# Values estimated by a neural network for materials that may not exist

We ran ML-r²SCAN+rVV10 on C10H10Sr2N4O10 [P21/c, monoclinic] and found that its electron effective mass is 10 m_0.
When C10H11NO2 [P-1] is calculated with ML-r²SCAN+rVV10, the electron effective mass is 6 m_0.
We ran ML-r²SCAN+rVV10 on Rb3Y3PaZn2CdSe11 [P21, monoclinic] and found that its electron effective mass is 2.3 m_0.
We ran ML-r2SCAN on Sr3CuSiBiTe2Se5 [Cmcm] and found that its electron effective mass is 0.4 m_0.